compound	symmetry	system	functional	ionization energy [eV]
(010) Be1 O3 Si1 surface	C2/m, no. 12	from the bulk band edges	ML-HSE06	8.6
(010) Ge1 S3 Sn1 surface	P21/c, no. 14	from the bulk band edges	ML-r2SCAN+rVV10	5.6
Y3AgSiSe7	P63	(10-10) surface, from the bulk band edges	ML-HSE06	6.0
Ge2Si2OS7	I41/a	(103) surface, from the bulk band edges	ML-HSE06	7.3
(110) Au1 Cs1 O1 surface	I4/mmm, no. 139	from the bulk band edges	ML-r²SCAN	3.1
Mg3B7O13F	R3c	(10-11) surface, from the bulk band edges	ML-HSE06	9.1
(102) Al1 Fr1 H8 N4 surface	P4/n, no. 85	from the bulk band edges	ML-HSE06	5.1
(001) Cu1 P3 Si2 Sr1 surface	P21/m, no. 11	from the bulk band edges	ML-HSE06	2.5
AlAsO4	C2/m	(11-1) surface, from the bulk band edges	ML-r2SCAN+U	8.4
(11-1) Ac1 Ag2 Bi1 Ca2 Te6 surface	P-1, no. 2	from the bulk band edges	ML-r2SCAN+rVV10	5.0
(100) Cs3 Te3 Y1 surface	C2/m, no. 12	from the bulk band edges	ML-r²SCAN	3.5
(110) As1 K1 O5 Ti1 surface	C2/c, no. 15	from the bulk band edges	ML-HSE06	8.4